# Output of a DFT surrogate for known or invented materials (not simulated directly)

crystalline Ta₃MoN₄ gate electrode on HfO₂, interfacial oxygen 4.5 nm⁻² by ML-r²SCAN (remark: a learned potential made the glass) => unrelaxed work of separation 4.5 J/m²